Machine-learning estimates, not calculations

ML-estimated HSE predicts that a defect pair of Na incorporated on the Hf sublattice and Na incorporated on the Hf sublattice in polar orthorhombic HfO2 (space group No. 29) has a binding energy Eb for Na(Hf)⁻¹ + Na(Hf)⁻¹ -> (Na(Hf)–Na(Hf))⁻² (positive = bound) of 1.07 eV.